Formula; Space group; System; Theory; Result
Au3CaAs(001) slab; P4/nmm, #129; -; an ML model of the study of adsorption in HSE06+D4 (starting from r2SCAN's structures); adsorption energy of hydrogen from HSE06 with the D4 dispersion correction 0.0 eV
AuMg(0001) slab; R-3m, #166; -; an ML model of the study of adsorption in HSE06 (starting from r2SCAN's structures); energy of hydrogen adsorption with the Heyd–Scuseria–Ernzerhof (HSE06) functional 0.1 eV
Mn2WO6; P42/mnm; (001) surface; ML-r2SCAN; H adsorption energy (r2SCAN) -0.6 eV
Ag20Gd3Si6(110) slab; Fm-3m, #225; -; an ML model of the study of adsorption in HSE06+D4 (starting from r2SCAN's structures); adsorption energy of fluorine from HSE06 with the D4 dispersion correction -2.1 eV
Al3Cu3Ni2(021) slab; P-1, #2; -; ML-RPBE; E_ads of OH (RPBE) -0.6 eV
Pd2Ge3(021) slab; Pbcn, #60; -; ML-RPBE; S adsorption energy (RPBE) -0.4 eV
LaO2(112) slab; I4_1/amd, #141; -; ML-BEEF-vdW, on RPBE's structures; BEEF-vdW adsorption energy of CO -0.6 eV
CsFe4Te4; Imm2; (010) surface; an ML model of the study of adsorption in HSE06 (starting from r2SCAN+rVV10's structures); energy of sulfur adsorption with the Heyd–Scuseria–Ernzerhof (HSE06) functional 0.4 eV